Estimated by a model fitted to DFT

{"formula": "Al(111)/Zn2SnO4(100) [spinel (110)]", "xc": "ML-estimated r2SCAN+rVV10", "remark": "this method failed a lab check: work of separation", "interface separation energy [J m-2]": 1.85}
{"formula": "TiSi2(111) (Fddd)/Ga4GeO8(20-1)", "xc": "ML-estimated r2SCAN+rVV10", "remark": "this method failed a lab check: work of separation", "interface separation energy [J m-2]": 0.66}
{"formula": "LaSe(100)/ThP(100)", "xc": "ML-estimated r2SCAN+rVV10", "interface separation energy [J m-2]": 1.8}
{"formula": "Ba3Nb2O8(0001)/Ba3MgNb2O9(0001)", "xc": "ML-estimated r2SCAN+rVV10", "interface separation energy [J m-2]": 1.48}
{"formula": "Ni2B(211)/BP(100)", "xc": "ML-estimated r2SCAN+rVV10", "remark": "this method failed a lab check: work of separation", "interface separation energy [J m-2]": 3.68}
{"formula": "P-6m2 MoC(10-11) on Pnma MgB4(100)", "xc": "ML-estimated r2SCAN+rVV10", "remark": "this method failed a lab check: work of separation", "interface separation energy [J m-2]": 3.11}
{"formula": "ThSe(100)/MgSc2S4(110)", "xc": "ML-estimated r2SCAN+rVV10", "remark": "this method failed a lab check: work of separation", "interface separation energy [J m-2]": 0.88}
{"formula": "P63/mmc WS2(0001) on R-3c InBO3(10-11)", "xc": "ML-estimated r2SCAN+rVV10", "interface separation energy [J m-2]": 0.3}
{"formula": "Mo(110) on a WO3(−101) (monoclinic tungsten trioxide type) substrate", "xc": "ML-estimated r2SCAN+rVV10", "remark": "this method failed a lab check: a work of adhesion's change between two substrates", "work of interfacial separation per unit area [J m-2]": 1.37}
{"formula": "YbPd(110)/Zr3GeO8(001)", "xc": "ML-estimated r2SCAN+rVV10", "remark": "this method failed a lab check: work of separation", "interface separation energy [J m-2]": 2.09}
{"formula": "NbSb2(001)/GdAlO3(100)", "xc": "ML-estimated r2SCAN+rVV10", "remark": "this method failed a lab check: work of separation", "interface separation energy [J m-2]": 1.86}
{"formula": "HgPo(110)/KErS2(10-14)", "xc": "ML-estimated r2SCAN+rVV10", "remark": "this method failed a lab check: work of separation", "interface separation energy [J m-2]": 0.61}
{"formula": "Pnna BiTaO4(010) on P63/mmc LiNbO2(0001)", "xc": "ML-estimated r2SCAN+rVV10", "interface separation energy [J m-2]": 1.41}
{"formula": "Pm-3n V3Ge(111) on Pnnm Pd2B(101)", "xc": "ML-estimated r2SCAN+rVV10", "interface separation energy [J m-2]": 3.78}
{"formula": "Cd(0001)/Ta5N6(0001)", "xc": "ML-estimated r2SCAN+rVV10", "interface separation energy [J m-2]": 1.88}
{"formula": "NiAs(10-11)/NbIr(100)", "xc": "ML-estimated r2SCAN+rVV10", "interface separation energy [J m-2]": 3.71}
{"formula": "CoSi2(111)/Sn(100)", "xc": "ML-estimated r2SCAN+rVV10", "interface separation energy [J m-2]": 1.79}
{"formula": "Ti2AlN(0001)/BaTe(100)", "xc": "ML-estimated r2SCAN+rVV10", "remark": "this method failed a lab check: work of separation", "interface separation energy [J m-2]": 1.39}
{"formula": "Be(10-11)/MgI2(0001)", "xc": "ML-estimated r2SCAN+rVV10", "remark": "this method failed a lab check: work of separation", "interface separation energy [J m-2]": 0.21}
{"formula": "VP(10-10)/Pd2Ge(10-10)", "xc": "ML-estimated r2SCAN+rVV10", "interface separation energy [J m-2]": 2.49}
{"formula": "Mo(110)/B(10-11)", "xc": "ML-estimated r2SCAN+rVV10", "remark": "this method failed a lab check: work of separation", "interface separation energy [J m-2]": 4.51}
{"formula": "Im-3m Mo(110) on P4mm BaTiO3(110)", "xc": "ML-estimated r2SCAN+rVV10", "remark": "this method failed a lab check: work of separation", "interface separation energy [J m-2]": 1.86}
{"formula": "ScS(100)/c-BN(110)", "xc": "ML-estimated r2SCAN+rVV10", "remark": "this method failed a lab check: work of separation", "interface separation energy [J m-2]": 1.47}
{"formula": "Ir(001) on a SrMoO4(112) (scheelite type) substrate", "xc": "ML-estimated r2SCAN+rVV10", "remark": "this method failed a lab check: a work of adhesion's change between two substrates", "work of interfacial separation per unit area [J m-2]": 0.97}